Estimated by a model fitted to DFT

surrogate r2SCAN+rVV10 gives SrMg (100) [Pm-3m] on SrP (10-10) [P-62m] (remark: this method failed a lab check: work of separation) a work of separation of 1.27 J/m².

surrogate r2SCAN+rVV10 gives NdPt2 (111) [Fd-3m] on CaZn2As2 (0001) [P-3m1] (remark: this method failed a lab check: work of separation) a work of separation of 2 J/m².

surrogate r2SCAN+rVV10 predicts that Sb (0001)/OsO2 (101) (rutile type) (remark: this method has passed no lab check, and failed one on pairs that react) has a work of separation of 0.88 J/m².

surrogate r2SCAN+rVV10 gives ScVO4 (110) [I4_1/amd] on LiNbO3 (11-20) [R3c] a work of separation of 1.27 J/m².

surrogate r2SCAN+rVV10 gives ErMg (111) [Pm-3m] on NaCl (100) [Fm-3m] (remark: this method failed a lab check: work of separation) a work of separation of 0.46 J/m².

surrogate r2SCAN+rVV10 gives RbN3 (001) [I4/mcm] on RbTbSe2 (10-14) [R-3m] a work of separation of 0.5 J/m².

surrogate r2SCAN+rVV10 gives Pt (100) [Fm-3m] on Ta (110) [Im-3m] a work of separation of 6.78 J/m².

surrogate r2SCAN+rVV10 gives ZrRu (110) [Pm-3m] on Ti2O3 (11-20) [R-3c] a work of separation of 3.07 J/m².

surrogate r2SCAN+rVV10 gives Pt3Te4 (0001) [R-3m] on Ir (111) [Fm-3m] a work of separation of 2.05 J/m².

surrogate r2SCAN+rVV10 predicts that I4/m Nb21S8(100) on Fm-3m CaO(100) (remark: this method failed a lab check: work of separation) has a work of separation of 1.35 J/m².

surrogate r2SCAN+rVV10 gives Ru5Si3 (010) [Pbam] on VIr3 (100) [Pm-3m] a work of separation of 5.6 J/m².

surrogate r2SCAN+rVV10 predicts that Rh (110) [Fm-3m] on NaYS2 (0001) [R-3m] (remark: this method failed a lab check: work of separation) has a work of separation of 0.96 J/m².

surrogate r2SCAN+rVV10 predicts that Nb2C (100) [Pnma] on RbLuS2 (0001) [R-3m] (remark: this method failed a lab check: work of separation) has a work of separation of 0.24 J/m².

surrogate r2SCAN+rVV10 predicts that Li2PdO2 (001) [Immm] on CuRhO2 (10-14) [R-3m] has a work of separation of 0.9 J/m².

surrogate r2SCAN+rVV10 gives Li2Te (111) [Fm-3m] on BP (110) [F-43m] a work of separation of 0.41 J/m².

surrogate r2SCAN+rVV10 gives W2C (010) [Pbcn] on CuInSe2 (101) [I-42d] (remark: this method failed a lab check: work of separation) a work of separation of 2.45 J/m².

surrogate r2SCAN+rVV10 predicts that ZrRu (110) [Pm-3m] on ScPt (110) [Pm-3m] has a work of separation of 3.94 J/m².

surrogate r2SCAN+rVV10 predicts that LiPb (10-11) [R-3m] on HoRh (100) [Pm-3m] has a work of separation of 2.83 J/m².

surrogate r2SCAN+rVV10 predicts that C2/m Ta2Te3(20-1) on R-3 Mo3Te4(01-12) has a work of separation of 0.29 J/m².

surrogate r2SCAN+rVV10 predicts that V3Ge (110) [Pm-3n] on YCu5 (11-21) [P6/mmm] has a work of separation of 3.55 J/m².

surrogate r2SCAN+rVV10 gives I41/amd Sn(100) on P21/c As2S3(010) (remark: this method failed a lab check: work of separation) a work of separation of 0.33 J/m².

surrogate r2SCAN+rVV10 gives Pm-3m MgAg(110) on P6/mmm YCu5(10-10) a work of separation of 2.12 J/m².

surrogate r2SCAN+rVV10 predicts that I-42d SiO2(001) on P-3m1 SrMg2N2(10-11) has a work of separation of 2.38 J/m².

surrogate r2SCAN+rVV10 predicts that LaCuO3 (01-12) [R-3c] on Bi2TeO6 (010) [Cmce] (remark: this method failed a lab check: work of separation) has a work of separation of 2.17 J/m².